Provenance: each value below was estimated by a machine-learned model emulating the named method, and none was calculated or measured. Some random noise has been added.

According to ML-predicted HSE06, the pair binding energy (energy of the isolated neutral defects minus that of the neutral pair) for the nearest-neighbour pair of the H interstitial and Ag on a host lattice site in Ge (Fd-3m) equals 1.0 eV.
For an extra vanadium atom between lattice sites at the interface that Ge(111) forms with Sc (remark: an idealized interface), the ML-predicted r2SCAN dopant segregation energy is -2.20 eV.
Q: What is the ML-predicted r2SCAN+rVV10 work of separation for the W(110)-on-Co-ended FeSi-type CoSi(111) interface carrying F at 0.86 monolayer coverage (remark: this method has passed no lab check, and failed one on pairs that react)? A: about 0.27 J/m².
Entry for a pair of adjacent defects in Sc2O3 comprising the Ni-on-Sc substitution and the Mo_i defect: ML-predicted HSE06 pair stabilization energy (energy saved by combining two neutral defects into a neutral complex) = 2.2 eV.
For the segregation energy per atom (most stable interface position minus a position inside the semiconductor) for Ga at a site normally held by Si at the interface of Pt2Si on Si(110) (remark: an idealized interface), the ML-predicted r2SCAN value is about -0.96 eV.
The ML-predicted r2SCAN result for the best-site segregation energy (interface minus semiconductor interior) of PdSi on SiGe(110) with an interstitial H atom at the interface (remark: an idealized interface) is -1.27 eV.
In ML-predicted r2SCAN, the solute segregation energy (energy with the dopant at its preferred interface site less that with it in the semiconductor) associated with interstitial Ag placed at the amorphous Ta0.7La0.3O2.2-on-Si(001) interface (remark: an idealized interface; a learned potential made the glass) is -0.8 eV.
Density functional theory with ML-predicted HSE06 puts the pair binding energy (neutral charge states, negative if unbound) for the nearest-neighbour configuration of Si on the N sublattice and the W-on-B substitution in BN (P63/mmc) at 1.7 eV.
